compound, space group, system, method, remark, result
La₇Fe₂C₉N₂, #12, -, ML-r2SCAN, -, G 44 GPa
ScAl35N36, P1, (001) surface, ML-r2SCAN, -, IP 5.5 eV
HgCd₃S₄, #215, Fᵢ defect, "an ML model of the study of a defect (r2SCAN+rVV10, against HSE06's band edges)", further charges may be stable, "E_form (mid-gap Fermi level, growth conditions favoring the defect) 1.0 eV"
"Al₀.₀₆₂₅Ga₀.₉₃₇₅As₀.₅Sb₀.₅–In₀.₅Al₀.₅As₀.₈₁₂₅P₀.₁₈₇₅ heterointerface, coherently strained to (001)-oriented In₀.₈₁Al₀.₁₉As", -, -, ML-HSE06 + spin-orbit coupling, this method failed a lab check, band offset VBM(Al₀.₀₆₂₅Ga₀.₉₃₇₅As₀.₅Sb₀.₅) − VBM(In₀.₅Al₀.₅As₀.₈₁₂₅P₀.₁₈₇₅) 0.6 eV
film of LaBO₃(100) on hexagonal BN(0001), -, -, ML-r2SCAN+rVV10 with HSE06 band edges, -, band offset VBM(LaBO₃) − VBM(BN) -0.4 eV
Mo(TeO₃)₂, #205, Vac(O) defect, ML-DD-RSH-CAM, further charges may be stable, E(−1/0) - E_VBM 2.9 eV
NiSn₃Ge₈Te₁₂, #1, "neutral Vac(Sn) defect, μ_Sn at the Sn-rich limit", ML-r2SCAN+rVV10, -, formation energy 0.4 eV
Gd₂O₂Te, #164, -, ML-r2SCAN, -, G 54 GPa
ScFeAl4, Pmma, (100) surface, ML-PBEsol, -, vacuum work function 4.2 eV
DyAlB₄, #191, -, ML-r2SCAN, -, G 146 GPa
AuAl₂(111)–monolayer ZrS₃ interface, -, -, ML-r2SCAN+rVV10 with HSE06 band edges, this method failed a lab check, Schottky barrier height for electrons 0.2 eV
AlGeTe₃, #148, (101̄1)-oriented surface, ML-r2SCAN, -, IP 5.5 eV
CrBS₄, #14, -, ML-r2SCAN, without LO-TO splitting, highest optical phonon frequency at Γ 813 cm^-1
amorphous (SrO)₀.₅(Y₂O₃)₀.₂₅(HfO₂)₀.₂₅, -, -, ML-r2SCAN+rVV10, a learned potential made the glass, Young's modulus E 85 GPa
amorphous (SiO₂)₀.₆₇₅(La₂O₃)₀.₁₈₅(Y₂O₃)₀.₁₃₉, -, -, ML-r2SCAN, a learned potential made the glass, formation energy per atom -3.4 eV/atom
PbZn2(PO4)2, P21/c, -, ML-r2SCAN, -, ΔEf -2.1 eV/atom
FrPuO4, P4/mmm, -, ML-r2SCAN+U, -, valence-band hole effective mass 2.7 m0
Ag₂HgPbSeS₃, #7, (110)-oriented surface, ML-r2SCAN, -, specific surface energy 0.2 J/m^2
MgPd(110) grown on rhombohedral BaTiO₃(112̄0), -, -, ML-r2SCAN+rVV10, this method failed a lab check, separation work 1.3 J/m^2
Ba15O14, R-3m, (01-18) surface, ML-PBEsol, -, specific surface energy 0.4 J/m^2
Lu2MgTiO6, Aem2, -, ML-HSE06, -, predicted band-gap energy 5.0 eV
aluminum containing dissolved phosphorus at 900 kelvin, -, -, ML-r2SCAN, -, free energy of grain boundary segregation -0.6 eV
BaNiSi2O6, C2/c, -, ML-r2SCAN+U, without LO-TO splitting, highest optical phonon frequency at Γ 1045 cm^-1
MnS₂, #227, -, ML-r2SCAN, -, predicted band-gap energy 0.3 eV